Machine-learning estimates, not calculations

Task: estimate the surrogate r²SCAN+rVV10 result for P63/mmc PtSn(10-10) on I4/mmm Cs2HgO2(001) (remark: this method failed a lab check: work of separation).
Answer: separation work 0.37 J/m2

Q: What does surrogate r²SCAN+rVV10 give for fcc Cu(100)/hexagonal NbSe$_{2}$(0001)?
A: The separation work is 1.62 J/m2.

Q: What does surrogate r²SCAN+rVV10 give for cubic Ir$_{3}$Ge$_{7}$(110)/cubic ScPtSb(110) (remark: this method failed a lab check: work of separation)?
A: The separation work is 2.14 J/m2.

Task: estimate the surrogate r²SCAN+rVV10 result for the Pt(111)/TaC(001) interface (remark: this method has passed no lab check, and failed one on pairs that react).
Answer: ideal work of separation (W$_{sep}$) 3.41 J/m2

Task: estimate the surrogate r²SCAN+rVV10 result for orthorhombic Pd$_{3}$Te$_{2}$(021)/γ-Mg$_{2}$GeO$_{4}$(111) (remark: this method failed a lab check: work of separation).
Answer: separation work 1.26 J/m2

Q: What does surrogate r²SCAN+rVV10 give for hexagonal YB$_{2}$(10$\bar{1}$1)/hexagonal BaAgSb(0001) (remark: this method failed a lab check: work of separation)?
A: The separation work is 0.71 J/m2.

Task: estimate the surrogate r²SCAN+rVV10 result for P-1 HfZrO4(001) [baddeleyite (001)] on Fm-3m Cs2PtCl6(100).
Answer: separation work 0.29 J/m2

Q: What does surrogate r²SCAN+rVV10 give for P63/mmc Mg(10-11) on Pm-3m CuAu3(100)?
A: The separation work is 2.81 J/m2.